Estimated by a model fitted to DFT

Task: estimate the surrogate r²SCAN+rVV10 result for tetragonal TiH2 (101)/cubic Ba3SnO (110).
Answer: work of separation 0.7 J/m²

Q: What does surrogate r²SCAN+rVV10 give for I4/mmm Y2BiO2(001) on P21/c Co2Al9(001)?
A: The work of separation is 2.3 J/m².

Task: estimate the surrogate r²SCAN+rVV10 result for α-Ga (111)/cubic K2SnCl6 (111) (remark: this method failed a lab check: work of separation).
Answer: work of separation 0.4 J/m²

Task: estimate the surrogate r²SCAN+rVV10 result for monoclinic BiVO4 (110)/hexagonal BaAgSb (10-10).
Answer: work of separation 0.9 J/m²

Task: estimate the surrogate r²SCAN+rVV10 result for Cd(0001) on Y-ended YB2(11−21) (aluminium diboride structure) (remark: this method has passed no lab check, and failed one on pairs that react).
Answer: work of separation 1.6 J/m²

Task: estimate the surrogate r²SCAN+rVV10 result for cubic RuAl (110)/trigonal CuScS2 (11-20) (remark: this method failed a lab check: work of separation).
Answer: work of separation 2.1 J/m²

Q: What does surrogate r²SCAN+rVV10 give for orthorhombic VB (010)/cubic CsPbCl3 (110) (remark: this method failed a lab check: work of separation)?
A: The work of separation is 1.4 J/m².

Q: What does surrogate r²SCAN+rVV10 give for monoclinic TaSb2 (20-1)/TiO2 (100) (P4_2/mnm) (remark: this method failed a lab check: work of separation)?
A: The work of separation is 0.4 J/m².

Task: estimate the surrogate r²SCAN+rVV10 result for cubic SiGe (110)/orthorhombic Bi2SiO5 (110).
Answer: work of separation 1.5 J/m²

Task: estimate the surrogate r²SCAN+rVV10 result for L10 MnPt (110)/tetragonal TiAl3 (001).
Answer: work of separation 4.6 J/m²

Q: What does surrogate r²SCAN+rVV10 give for chalcopyrite AgAlTe2 (110)/trigonal Te (10-10)?
A: The work of separation is 0.4 J/m².

Q: What does surrogate r²SCAN+rVV10 give for hexagonal AuSn (0001)/cubic InP (111)A (remark: this method failed a lab check: work of separation)?
A: The work of separation is 1.8 J/m².

Task: estimate the surrogate r²SCAN+rVV10 result for In (101) deposited on TaN-terminated Ta2N (10−11) (ε-Fe2N type) (remark: this method has passed no lab check, and failed one on pairs that react).
Answer: work of separation 1.9 J/m²

Task: estimate the surrogate r²SCAN+rVV10 result for cubic MnS (100)/tetragonal Zr3GeO8 (001).
Answer: work of separation 1.3 J/m²

Q: What does surrogate r²SCAN+rVV10 give for P6/mmm VB2(10-11) on P-4m2 AlInAs2(112) [zincblende (110)] (remark: this method failed a lab check: work of separation)?
A: The work of separation is 1.4 J/m².

Task: estimate the surrogate r²SCAN+rVV10 result for α-Th (100)/orthorhombic MgTi2O5 (110) (remark: this method failed a lab check: work of separation).
Answer: work of separation 1.7 J/m²